Estimated by a model fitted to DFT

ML-HSE06 run on HfO2 in Pca21, B on Hf's site next to C on O's site (remark: shallow levels aren't counted) finished: transition level below conduction band (0/-3) = 2.34 eV
estimated HSE06 run on 4H-SiC in P63mc, interstitial Cu next to interstitial N finished: binding energy (positive if they attract) (Cu_i(+1) + N_i(0) → Cu_i–N_i(+1)) = 0.87 eV